Rough figures, taken from calculations and perturbed at random.

If approximate HSE06+SOC is used for As for Ge in the film (site 7, with 4 Ti and 1 Ge as neighbours) at a contact of amorphous Ti0.50Ge0.50 on Ge, sample 2, the resulting E_seg relative to the bulk is -1.7 eV.
Based on approximate r2SCAN, the relative energy (Si site in the 7th atomic layer of Si vs. main interface site) for Mg_Si at the GaP/Si(001) heterointerface (1.69×10¹⁴ atoms/cm²) is estimated at about 1.3 eV.
Within approximate r2SCAN, the grain boundary segregation energy per defect for a Σ9(114) grain boundary in W with substitutional Cl at the loose site comes to -2.24 eV.
For reference, the approximate r2SCAN energy at the Ge site in bulk Si0.75Ge0.25 relative to the main interface site for the Si/Si0.75Ge0.25(001) heterostructure with Te replacing an interfacial Ge or Si atom (1.66×10¹⁴ atoms/cm²) (remark: the alloy is an ordered stand-in) is 0.1 eV.
The entry for a film of BeCu on Si(111) (remark: this method failed its lab check) records the approximate r²SCAN with HSE06 band edges electron Schottky barrier as about 0.50 eV.
At the approximate r²SCAN+rVV10 with HSE06 band edges level, the electron Schottky barrier for a MoGe2(100)/hexagonal BN(0001) stack (remark: this method failed a lab check: a barrier's change between two metals on one substrate) is about 3.5 eV.
For substitutional carbon next to substitutional antimony in Si, the trap depth E_c − E_t (0/−) at the approximate HSE06 level of theory is 0.21 eV.
As for a carbon-for-oxygen substitution next to a lutetium-for-hafnium substitution in monoclinic HfO2 (#14), the lowest energy found at a separation of 4.49 Å relative to the nearest-neighbor pair (charge state -3) with approximate r2SCAN comes out at -0.38 eV.
Using approximate r²SCAN+rVV10 with HSE06 band edges, we find that the band offset VBM(AgCl) − VBM(CaCd2Sb2) for an AgCl(100)/CaCd2Sb2(0001) stack is -1.76 eV.
